Machine-learning estimates, not calculations

Ir(111)/rutile-structured SiO2(110) stack / ML-estimated r2SCAN+rVV10 (remark: this method failed a lab check: a work of adhesion's change between two substrates) / work of separation 0.82 J/m²
P21/c PrCuS2(001)/C2/c GdNbO4(110) / ML-estimated r2SCAN+rVV10 / work of separation 0.89 J/m²
Fm-3m Ir(110)/Pmmn Cu3Sn(100) / ML-estimated r2SCAN+rVV10 / work of separation 3.92 J/m²
Fm-3m Pt(100) on Im-3m Ra(110) / ML-estimated r2SCAN+rVV10 / work of separation 3.08 J/m²
Fm-3m HfN(100)/Pm-3m VIr3(110) / ML-estimated r2SCAN+rVV10 / work of separation 3.67 J/m²
P6222 NbSi2(0001)/Cmc21 WP2(010) / ML-estimated r2SCAN+rVV10 / work of separation 2.11 J/m²
C2/c Cu6Sn5(110)/Cmcm Ca3VN3(001) / ML-estimated r2SCAN+rVV10 (remark: this method failed a lab check: work of separation) / work of separation 1.55 J/m²
P4/mmm TaRu(110)/P-421c Pd4Se(001) / ML-estimated r2SCAN+rVV10 / work of separation 4.73 J/m²